Surrogate-model predictions

compound & functional & work of interfacial separation [J/m²] \\
\hline
rhombohedral MnTiO3 (01-12)/monoclinic AlGa3N4 (010) [wurtzite (11-20)] interface & ML-r2SCAN+rVV10 & 2.64 \\
orthorhombic NiSi (001)/tetragonal In (001) interface & ML-r2SCAN+rVV10 & 1.84 \\